Neural-network predictions:

Task: estimate the ML-DFT-HSE06 result for BaLa2Te3 (Immm).
Answer: estimated E_gap 0.0 eV

Task: estimate the ML model of the study of a defect (r2SCAN, against HSE06's band edges) result for interstitial H in LiCuNpS3 (Cmcm) (remark: further charges may be stable).
Answer: defect formation energy E_f (E_F at midgap, most favorable chemical potentials) 1.4 eV

Q: What does ML-DFT-PBEsol give for TiZnK2Te4 (I-42m)?
A: The estimated E_gap is 0.8 eV.

Q: What does ML-r2SCAN with HSE06 band edges give for ZrNi2Si2 on top of Si(111) (remark: this method failed a lab check)?
A: The electron injection barrier is 0.5 eV.

Task: estimate the ML-PBE0 result for Cr4Sr3O12 (P4/mmm).
Answer: E_form -2.3 eV atom⁻¹

Q: What does ML-DFT-r2SCAN give for the (01-11) surface of Sn2Ag3In9Ba4 (P-3m1)?
A: The r²SCAN adsorption energy of O is -0.8 eV.

Task: estimate the ML-r2SCAN, quasi-harmonic to first order result for C14H16N2S4 (C2/c).
Answer: mean linear thermal expansion coefficient at 300 K from r2SCAN 24 ×10⁻⁶ K⁻¹

Q: What does ML-r2SCAN and r2SCAN+rVV10 give for CuSrPS4 (I-4)?
A: The static dielectric constant ε_0 is 11.

Task: estimate the ML-DFT-HSE06 result for Sc2TeRhBr7 (P3m1).
Answer: estimated E_gap 2.3 eV

Task: estimate the ML-r2SCAN+rVV10 result for I-42d CuInS2(101) on P-3m1 Sc2C(10-10), fit 3 (remark: this method failed a lab check).
Answer: ideal work of separation 2.8 J m⁻²

Q: What does ML-DFT-r2SCAN give for the Bi3Tl/Al2O3 interface (remark: a learned potential made the glass; this method failed a lab check)?
A: The effective gate work function φ_m,eff is 4.1 eV.

Q: What does ML-DFT-r2SCAN give for the (203) surface of AlSc3Te (Pnma)?
A: The vacuum work function is 3.4 eV.